These calculated values have been blurred a little, so none is exact.

Modelling Zn incorporated on Ge or Si sites at the boundary between the Si0.75Ge0.25 layer and the underlying Si(001) (incorporated dose: 0.84x10^14 at/cm2) (remark: the alloy is an ordered stand-in) with approximate DFT (r2SCAN), one finds that the segregation energy (from the interior of Si0.75Ge0.25) is 0.07 eV.
Approximate DFT (r2SCAN) segregation energy (from the interior of Al0.5Ga0.5As) for Sn in place of Al or Ga at the interface of Al0.5Ga0.5As on GaAs(001) (1.56×10¹⁴ per cm²): 0.02 eV.
Q: What is the approximate DFT (r2SCAN) segregation energy (from the interior of Ge) for P replacing Ge or Si at the interface between Ge and the Si(110) substrate (incorporated dose: 1.59x10^14 at/cm2)? A: about -0.06 eV.
With approximate DFT (r2SCAN), the segregation energy (from the interior of In0.5Al0.5As) for C in place of As or P at the interface of In0.5Al0.5As on InP(001) (0.72×10¹⁴ per cm²) is 0.15 eV.
What does approximate DFT (r2SCAN) give for the segregation energy (from the interior of Si0.5Ge0.5) of Zn incorporated on Ge or Si sites at the boundary between the Si0.5Ge0.5 layer and the underlying Si(111) (incorporated dose: 0.65x10^14 at/cm2) (remark: the alloy is an ordered stand-in)? about 0.17 eV.
The approximate DFT (r2SCAN) segregation energy (from the interior of Ge) for P substituting for Ge or Si at the interface between Si0.5Ge0.5 and the Ge(001) substrate (incorporated dose: 1.55x10^14 at/cm2) (remark: the alloy is an ordered stand-in) is about -0.2 eV.
The approximate hybrid DFT (HSE06) value of the segregation energy (from the interior of In0.5Ga0.5As) for Te in place of As or P at the interface of In0.5Ga0.5As on InP(001) (1.43×10¹⁴ per cm²) is 0.0 eV.
The segregation energy (from the interior of Si0.75Ge0.25) obtained with approximate hybrid DFT (HSE06) for interfacial Cl_i in Si0.75Ge0.25/Si(001) (incorporated dose: 1.69x10^14 at/cm2) (remark: the alloy is an ordered stand-in) is 0.06 eV.
The short answer is that the approximate hybrid DFT (HSE06) segregation energy (from the interior of GaAs) for Cu as an interstitial at the interface of Al0.25Ga0.75As on GaAs(001) (1.56×10¹⁴ per cm²) is about -0.10 eV.
Using approximate DFT (r2SCAN), we find that the segregation energy (from the interior of Si) for interfacial O_i in Si0.5Ge0.5/Si(001) (incorporated dose: 1.69x10^14 at/cm2) (remark: the alloy is an ordered stand-in) is -0.06 eV.
